Formula & Symmetry & Method & Mean electron mass [m_e] \\
\hline
ordered Na0.8Li0.2Br & R-3m, #166 & ML-r²SCAN+rVV10 & 0.34 \\
Na5TlF8 & I-4 & ML-r2SCAN & 0.88 \\
ordered AgInSe1.5S0.5 & C2, #5 & ML-r²SCAN+rVV10 & 0.101 \\
C6H6CoNO3Sb & P-1, #2 & ML-r²SCAN+rVV10 & 7.7 \\
ordered GeI0.5Br1.5 & C2/m, #12 & ML-r²SCAN+rVV10 & 0.43 \\
LaTaPt2Sn2 & Pmn2_1, #31 & ML-r2SCAN & 0.78 \\
Sr2Al2O5 & Fmmm & ML-r²SCAN+U & 0.46 \\
NaZnRhF6 & C2/m, #12 & ML-r2SCAN & 5.9 \\